Estimates for ideal, clean interfaces

With ML-r2SCAN+rVV10, we obtain for P63/mmc MoTe2(0001) on R-3m KPrS2(10-14) a work of separation W_sep of 0.32 J/m². Calculations on ThTe(110)/Pd(100) with ML-r2SCAN+rVV10 yield a work of separation W_sep of 3.93 J/m². Calculations on Fd-3m Ca2Nb2O7(110) on P2/c ScNbO4(110) with ML-r2SCAN+rVV10 yield a work of separation W_sep of 1.13 J/m². With ML-r2SCAN+rVV10, we obtain for TiAl₃(101)/NbSb₂(201̄) a work of separation W_sep of 2.44 J/m². With ML-r2SCAN+rVV10, we obtain for CrSi₂(101̄0)/polar orthorhombic ZrO₂(110) a work of separation W_sep of 2.15 J/m². With ML-r2SCAN+rVV10, we obtain for CuAu₃(110)/NbGe₂(101̄0) a work of separation W_sep of 2.66 J/m². With ML-r2SCAN+rVV10, we obtain for Amm2 KNbO3(100) on P21/c NdS2(010) a work of separation W_sep of 0.95 J/m². With ML-r2SCAN+rVV10, we obtain for the interface between Pb(001) and C-terminated WC(0001) (remark: this method has passed no lab check, and failed one on pairs that react) a work of separation W_sep of 2.15 J/m². Calculations on In(101) on YB2(10−11) (aluminium diboride structure) with ML-r2SCAN+rVV10 (remark: this method has passed no lab check, and failed one on pairs that react) yield a work of separation W_sep of 1.87 J/m². Calculations on P63/mmc ZrNi3(0001) on I4/mmm MoSi2(001) with ML-r2SCAN+rVV10 yield a work of separation W_sep of 4.22 J/m². With ML-r2SCAN+rVV10, we obtain for TiB₂(101̄1)/AcH₂(110) a work of separation W_sep of 1.64 J/m². With ML-r2SCAN+rVV10, we obtain for AlInP₂(100) [zincblende (110)]/BaCu₄S₃(011) a work of separation W_sep of 1.21 J/m². With ML-r2SCAN+rVV10, we obtain for Pm-3m ZrRh3(110) on Cmcm Sr3Sn2O7(100) (remark: this method failed a lab check: work of separation) a work of separation W_sep of 1.25 J/m². Calculations on Hf₂S(0001)/CdCl₂(0001) with ML-r2SCAN+rVV10 (remark: this method failed a lab check: work of separation) yield a work of separation W_sep of 1.68 J/m². Calculations on P4/nbm BaAl2Te4(100) on P63mc CdS(10-10) with ML-r2SCAN+rVV10 yield a work of separation W_sep of 0.27 J/m². With ML-r2SCAN+rVV10, we obtain for Hf₅Al₃N(101̄1)/RbO(001) (remark: this method failed a lab check: work of separation) a work of separation W_sep of 0.3 J/m². With ML-r2SCAN+rVV10, we obtain for Ni₂In₃(0001)/SiC(110) [F4̄3m] (remark: this method failed a lab check: work of separation) a work of separation W_sep of 1.9 J/m². Calculations on PtIn₂(111)/TaB(111) with ML-r2SCAN+rVV10 yield a work of separation W_sep of 2.37 J/m². Calculations on Pm-3m VTc(100) on Pmn21 Ag3PS4(100) with ML-r2SCAN+rVV10 (remark: this method failed a lab check: work of separation) yield a work of separation W_sep of 3.45 J/m². Calculations on Ba₃SnO(100)/Ta₅N₆(101̄0) with ML-r2SCAN+rVV10 yield a work of separation W_sep of 2.81 J/m². Calculations on P63/mmc PtSn(10-11) on Pnma Ru2Si(001) with ML-r2SCAN+rVV10 yield a work of separation W_sep of 3.12 J/m². With ML-r2SCAN+rVV10, we obtain for the interface between Hf(0001) and TiN(110) (remark: this method has passed no lab check, and failed one on pairs that react) a work of separation W_sep of 4.07 J/m². With ML-r2SCAN+rVV10, we obtain for P42/mnm MoO2(101) on P-3m1 CaMg2Bi2(10-11) (remark: this method failed a lab check: work of separation) a work of separation W_sep of 1.24 J/m². Calculations on Sr₃BiN(110)/CuAlS₂(110) with ML-r2SCAN+rVV10 yield a work of separation W_sep of 1.14 J/m².